Crystal & Space group & Functional & Interband ε_2 at 1 eV \\
\hline
Fe4BP2 & I4/mcm & ML-r²SCAN & 28 \\
Pb3Ru3O10 & I-4m2, tetragonal & ML-r2SCAN+rVV10 & 14 \\
Ba2Ge & I-4 & ML-r²SCAN & 13 \\
CaCoIr2Al4 & Fmm2, orthorhombic & ML-r²SCAN & 36 \\
Mo12P7 & P-6, hexagonal & ML-r²SCAN & 55 \\
Ge6Zn3Ga2 & C2/m & ML-r²SCAN & 12 \\
Pt2Te3 & P63/mmc, hexagonal & ML-r²SCAN & 51 \\
VGa2Ru8Pt4Rh2 & R3m & ML-r²SCAN & 80 \\